Properties predicted by machine learning for known or invented materials.

ML-HSE06 run on TaTiGe2S8 (#121) finished: estimated band gap = 0.32 eV